ML estimates (not simulated directly).

Ho5Pt2Se12 in C2/m, (11-2) surface by ML-DFT (r2SCAN) → work function Φ 5.51 eV
Zn2Ni3S in R-3m, (01-12) surface by ML-DFT (r2SCAN) → work function Φ 4.60 eV
Tb3Sb2Al in C2/m, (20-1) slab by ML-DFT (r2SCAN) → work function Φ 3.60 eV
Ac2S in Pnma, (201) slab by ML-r²SCAN+rVV10 → work function Φ 2.68 eV